Neural-network predictions for real and hypothetical materials:

We ran ML-r²SCAN+rVV10 on the (001) monoclinic SSeSi surface [No. 14] and found that its E$_{vac}$ − E$_{VBM}$ is 6.46 eV.
We ran ML-DFT (r2SCAN) on the (100) monoclinic ordered Sr$_{0.5}$Ca$_{0.5}$In$_{2}$O$_{4}$ surface [No. 4] and found that its E$_{vac}$ − E$_{VBM}$ is 5.48 eV.
We ran ML-DFT (r2SCAN) on the (100) monoclinic Ca$_{2}$O$_{5}$Sb$_{2}$ surface [No. 11] and found that its E$_{vac}$ − E$_{VBM}$ is 5.42 eV.
When the (010) surface of CsCu2SbSe4 [Ama2] is calculated with ML-DFT (r2SCAN), the E$_{vac}$ − E$_{VBM}$ is 3.88 eV.
We ran ML-DFT (r2SCAN) on the (110) cubic Co$_{3}$Fe$_{3}$O$_{8}$ surface [No. 212] and found that its E$_{vac}$ − E$_{VBM}$ is 5.13 eV.
When the (11$\bar{2}$0) hexagonal Hf$_{5}$O$_{11}$Sr surface [No. 189] is calculated with ML-DFT (r2SCAN), the E$_{vac}$ − E$_{VBM}$ is 6.12 eV.
When the (110) orthorhombic CoHf$_{2}$O$_{5}$ surface [No. 36] is calculated with ML-DFT (r2SCAN), the E$_{vac}$ − E$_{VBM}$ is 4.97 eV.
We ran ML-r²SCAN+U on the (101) orthorhombic AgIO$_{6}$Ti surface [No. 61] and found that its E$_{vac}$ − E$_{VBM}$ is 6.35 eV.
When the (110) cubic Bi$_{12}$O$_{20}$Ru surface [No. 197] is calculated with ML-DFT (r2SCAN), the E$_{vac}$ − E$_{VBM}$ is 3.96 eV.
When the (411) surface of cubic potassium tetrathiophosphate (K$_{3}$PS$_{4}$) [No. 217] is calculated with ML-r²SCAN+rVV10, the E$_{vac}$ − E$_{VBM}$ is 4.37 eV.
When the (012) orthorhombic InLa$_{3}$Te$_{6}$ surface [No. 18] is calculated with ML-r²SCAN+rVV10, the E$_{vac}$ − E$_{VBM}$ is 4.96 eV.
When the (110) surface of Li-aegirine (FeLiO$_{6}$Si$_{2}$) [No. 15] is calculated with ML-DFT (r2SCAN), the E$_{vac}$ − E$_{VBM}$ is 6.99 eV.
When the (100) cubic CF$_{32}$Ge$_{7}$ surface [No. 217] is calculated with ML-DFT (r2SCAN), the E$_{vac}$ − E$_{VBM}$ is 10.27 eV.
When the (11$\bar{2}$0) hexagonal GaIn$_{2}$N$_{3}$ surface [No. 169] is calculated with ML-DFT (r2SCAN), the E$_{vac}$ − E$_{VBM}$ is 5.42 eV.
When the (110) cubic Ba$_{2}$O$_{6}$Os surface [No. 225] is calculated with ML-DFT (r2SCAN), the E$_{vac}$ − E$_{VBM}$ is 5.89 eV.
We ran ML-DFT (r2SCAN) on the (100) monoclinic ordered In$_{0.75}$Ga$_{0.25}$Si$_{4}$C$_{4}$N surface [No. 5] and found that its E$_{vac}$ − E$_{VBM}$ is 4.90 eV.
When the (001) tetragonal B$_{15}$Cu$_{16}$S$_{32}$Tc surface [No. 81] is calculated with ML-DFT (r2SCAN), the E$_{vac}$ − E$_{VBM}$ is 5.19 eV.
We ran ML-DFT (r2SCAN) on the (10$\bar{1}$1) trigonal As$_{2}$BaCd$_{2}$ surface [No. 164] and found that its E$_{vac}$ − E$_{VBM}$ is 3.79 eV.
When the (120) orthorhombic In$_{5}$P$_{3}$Te$_{3}$ surface [No. 17] is calculated with ML-r²SCAN+rVV10, the E$_{vac}$ − E$_{VBM}$ is 5.31 eV.
When the (010) surface of orthorhombic copper cadmium germanium sulfide (Cu$_{2}$CdGeS$_{4}$) [No. 31] is calculated with ML-DFT (r2SCAN), the E$_{vac}$ − E$_{VBM}$ is 5.24 eV.
When the (001) monoclinic Bi$_{2}$Hg$_{3}$PbS$_{5}$Te$_{2}$ surface [No. 15] is calculated with ML-r²SCAN+rVV10, the E$_{vac}$ − E$_{VBM}$ is 5.37 eV.
We ran ML-DFT (r2SCAN) on the (012) surface of monoclinic cadmium metaniobate (CdNb$_{2}$O$_{6}$) [No. 14] and found that its E$_{vac}$ − E$_{VBM}$ is 7.27 eV.
We ran ML-DFT (r2SCAN) on the (0001) trigonal Al$_{3}$P$_{5}$SnZn surface [No. 164] and found that its E$_{vac}$ − E$_{VBM}$ is 4.90 eV.
We ran ML-r²SCAN+D4 on the (10-10) surface of MgZn3S4 [R-3] and found that its E$_{vac}$ − E$_{VBM}$ is 6.39 eV.
When the (010) surface of Dy2HfGa2O8 [Pbam] is calculated with ML-DFT (r2SCAN) (remark: 4f levels left out), the E$_{vac}$ − E$_{VBM}$ is 6.54 eV.
When the (0001) surface of W2Ti3O12 [P321] is calculated with ML-DFT (r2SCAN), the E$_{vac}$ − E$_{VBM}$ is 8.95 eV.
When the (100) surface of cubic cadmium peroxide (CdO$_{2}$) [No. 205] is calculated with ML-r²SCAN+rVV10, the E$_{vac}$ − E$_{VBM}$ is 4.91 eV.
We ran ML-DFT (r2SCAN) on the (211) surface of KBiTi2O6 [I4mm] and found that its E$_{vac}$ − E$_{VBM}$ is 5.99 eV.
When the (010) surface of B5As3Se3 [Pna21] is calculated with ML-r²SCAN+rVV10, the E$_{vac}$ − E$_{VBM}$ is 5.19 eV.
When the (0001) trigonal CdGe$_{5}$Mo$_{2}$O$_{12}$ surface [No. 149] is calculated with ML-r²SCAN+U+rVV10, the E$_{vac}$ − E$_{VBM}$ is 5.64 eV.
We ran ML-r²SCAN+rVV10 on the (100) tetragonal ordered Zn$_{0.5}$Hg$_{0.5}$SiAs$_{2}$ surface [No. 82] and found that its E$_{vac}$ − E$_{VBM}$ is 5.14 eV.
When the (100) monoclinic C$_{8}$H$_{16}$N$_{2}$O$_{2}$ surface [No. 14] is calculated with ML-r²SCAN+rVV10, the E$_{vac}$ − E$_{VBM}$ is 5.10 eV.